Estimated by a model fitted to DFT

Pnnm CuSe₂ (010) deposited on Pnma BaCu₂S₂ (001) | ML-r²SCAN+rVV10 (remark: this method failed a lab check: work of separation) | interface separation energy 0.8 J m⁻²
P2₁/m MoTe₂ (001) deposited on I4/mcm W₅Si₃ (101) | ML-r²SCAN+rVV10 | interface separation energy 1.2 J m⁻²
CoAl (110)/Sr-terminated orthorhombic perovskite-structured SrZrO₃ (101) interface | ML-r²SCAN+rVV10 (remark: this method failed a lab check: a work of adhesion's change between two substrates) | work of interfacial separation per unit area 1.2 J m⁻²
Pnma MoGe2(001) on P21/c ZrO2(11-1) | ML-r²SCAN+rVV10 (remark: this method failed a lab check: work of separation) | interface separation energy 1.5 J m⁻²